* ErPt₂/Si (110) stack: ML-r2SCAN with HSE06 band edges (remark: this method failed a lab check; 4f levels left out) electron injection barrier 0.60 eV
* NbB₂/AlN (10-10) stack: ML-r2SCAN with HSE06 band edges (remark: this method failed a lab check) electron injection barrier 2.54 eV
* Nb₃Ir/ZnO (0001) stack: ML-r2SCAN with HSE06 band edges (remark: this method failed a lab check) electron injection barrier -0.66 eV
* Y2C on Si(110): ML-r2SCAN with HSE06 band edges (remark: this method failed a lab check) electron injection barrier 0.40 eV
* WC on Si(001): ML-r2SCAN with HSE06 band edges (remark: this method failed a lab check) electron injection barrier 0.48 eV
* LaC₂/GaAs (001) stack: ML-r2SCAN with HSE06 band edges (remark: this method failed a lab check) electron injection barrier 0.33 eV
* MgRh/O-terminated diamond (111) stack: ML-r2SCAN with HSE06 band edges (remark: this method failed a lab check) electron injection barrier 4.37 eV
* YGa6 on 6H-SiC(0001): ML-r2SCAN with HSE06 band edges (remark: this method failed a lab check) electron injection barrier 0.91 eV
* Ti2Pd on InGaAs2(001): ML-r2SCAN with HSE06 band edges (remark: this method failed a lab check) electron injection barrier -0.16 eV
* YTe/AlGaN₂ (0001) stack: ML-r2SCAN with HSE06 band edges (remark: this method failed a lab check) electron injection barrier 0.86 eV
* HfRu/GaSb (110) stack: ML-r2SCAN with HSE06 band edges (remark: this method failed a lab check) electron injection barrier 0.29 eV
* Sc3Si5 on N-terminated diamond(001): ML-r2SCAN with HSE06 band edges (remark: this method failed a lab check) electron injection barrier 3.23 eV
* Co₂Si/AlGaN₂ (10-10) stack: ML-r2SCAN with HSE06 band edges (remark: this method failed a lab check) electron injection barrier 1.88 eV
* Zr₃Au/ZnTe (110) stack: ML-r2SCAN with HSE06 band edges (remark: this method failed a lab check) electron injection barrier 0.85 eV
* Pt₃Sn/InGaAs₂ (001) stack: ML-r2SCAN with HSE06 band edges (remark: this method failed a lab check) electron injection barrier 0.04 eV
* PtSn₄/GaN (10-10) stack: ML-r2SCAN with HSE06 band edges (remark: this method failed a lab check) electron injection barrier 1.08 eV